Surrogate-model predictions

## Im-3m Nb(110) on Pm-3m TbMg(111)
ML-r2SCAN+rVV10 results
interface separation energy: 2.57 J m-2

## VNi<sub>3</sub> (101) on a TaSi<sub>2</sub> (10-10) substrate
ML-r2SCAN+rVV10 results
interface separation energy: 5.13 J m-2

## interface between Li (110) and SiC (110) (zinc blende type)
ML-r2SCAN+rVV10 results
remark: this method failed its lab check
work of interfacial separation per unit area: 2.27 J m-2

## GdAlO<sub>3</sub> (001) on a Sc<sub>2</sub>Se<sub>3</sub> (001) substrate
ML-r2SCAN+rVV10 results
interface separation energy: 1.44 J m-2

## PdHg (101) on a Cu (100) substrate
ML-r2SCAN+rVV10 results
interface separation energy: 2.8 J m-2

## F-43m ErNiSb(110) on Pnnm OsP2(010)
ML-r2SCAN+rVV10 results
interface separation energy: 2.13 J m-2

## Fm-3m NaCl(100) on I4mm Pb2ZrTiO6(100) [perovskite (110)]
ML-r2SCAN+rVV10 results
interface separation energy: 0.62 J m-2

## InGaP<sub>2</sub> (100) [zincblende (110)] on a cubic CdS (110) substrate
ML-r2SCAN+rVV10 results
interface separation energy: 1.44 J m-2

## TaN (10-10) [P-62m] on a TlErS<sub>2</sub> (0001) substrate
ML-r2SCAN+rVV10 results
remark: this method failed a lab check: work of separation
interface separation energy: 1.02 J m-2

## LaTaO<sub>4</sub> (100) on a Cu<sub>3</sub>TaSe<sub>4</sub> (110) substrate
ML-r2SCAN+rVV10 results
interface separation energy: 0.74 J m-2

## PtSi (101) on an InSb (110) substrate
ML-r2SCAN+rVV10 results
remark: this method failed a lab check: work of separation
interface separation energy: 1.52 J m-2

## Sr(111) on TiSi(210) (FeB structure)
ML-r2SCAN+rVV10 results
remark: this method has passed no lab check, and failed one on pairs that react
work of interfacial separation per unit area: 1.66 J m-2

## I4/mmm Rb2HgO2(001) on Pca21 PtGeSe(010)
ML-r2SCAN+rVV10 results
interface separation energy: 0.29 J m-2

## Ni<sub>2</sub>In<sub>3</sub> (01-11) on a Ti<sub>2</sub>O (01-11) substrate
ML-r2SCAN+rVV10 results
interface separation energy: 2.27 J m-2

## Rb<sub>2</sub>Se (110) on a CuGaSe<sub>2</sub> (110) substrate
ML-r2SCAN+rVV10 results
interface separation energy: 0.71 J m-2

## MgS (100) on a BeTe (110) substrate
ML-r2SCAN+rVV10 results
interface separation energy: 0.22 J m-2

## interface between Al<sub>3</sub>Sc (111) and scheelite-type LiYF<sub>4</sub> (101)
ML-r2SCAN+rVV10 results
remark: this method failed a lab check: a work of adhesion's change between two substrates
work of interfacial separation per unit area: 0.51 J m-2

## Cmcm HfSi2(021) on Fm-3m LiI(110)
ML-r2SCAN+rVV10 results
remark: this method failed a lab check: work of separation
interface separation energy: 0.32 J m-2

## CaAg (001) on a PbBi<sub>2</sub>S<sub>4</sub> (001) substrate
ML-r2SCAN+rVV10 results
remark: this method failed a lab check: work of separation
interface separation energy: 1.98 J m-2

## Pnma PtSi(100) on Fm-3m PbSe(111)
ML-r2SCAN+rVV10 results
remark: this method failed a lab check: work of separation
interface separation energy: 0.95 J m-2

## NbRu (111) on a Hf<sub>5</sub>Si<sub>3</sub> (10-10) substrate
ML-r2SCAN+rVV10 results
interface separation energy: 4.68 J m-2

## I4/mmm Ba2HfS4(001) on Pca21 ZrO2(110)
ML-r2SCAN+rVV10 results
interface separation energy: 1.36 J m-2

## AlB2-type YSi<sub>2</sub> (11-20) on a HfB<sub>2</sub> (0001) substrate
ML-r2SCAN+rVV10 results
interface separation energy: 3.47 J m-2

## MnS (100) on a Ge<sub>4</sub>As<sub>2</sub>Te<sub>7</sub> (0001) substrate
ML-r2SCAN+rVV10 results
interface separation energy: 0.43 J m-2

## interface between Sc (0001) and berlinite-type AlPO<sub>4</sub> (10−12)
ML-r2SCAN+rVV10 results
remark: this method failed a lab check: a work of adhesion's change between two substrates
work of interfacial separation per unit area: 2.09 J m-2

## TiN (100) on an OsAs<sub>2</sub> (101) substrate
ML-r2SCAN+rVV10 results
remark: this method failed a lab check: work of separation
interface separation energy: 1.64 J m-2

## perovskite CaSnO<sub>3</sub> (010) on a LiF (100) substrate
ML-r2SCAN+rVV10 results
interface separation energy: 1.06 J m-2

## MoC (10-10) on a NaYS<sub>2</sub> (10-11) substrate
ML-r2SCAN+rVV10 results
remark: this method failed a lab check: work of separation
interface separation energy: 0.46 J m-2

## cubic ZrO<sub>2</sub> (111) on a cubic C (100) substrate
ML-r2SCAN+rVV10 results
interface separation energy: 2.41 J m-2

## HfB<sub>12</sub> (100) on a hexagonal C (0001) substrate
ML-r2SCAN+rVV10 results
interface separation energy: 0.33 J m-2

## NiSb<sub>2</sub> (010) on a BiGaO<sub>3</sub> (001) substrate
ML-r2SCAN+rVV10 results
remark: this method failed a lab check: work of separation
interface separation energy: 0.64 J m-2

## Hf<sub>2</sub>S (0001) on a Nb<sub>2</sub>B<sub>3</sub> (111) substrate
ML-r2SCAN+rVV10 results
interface separation energy: 4.05 J m-2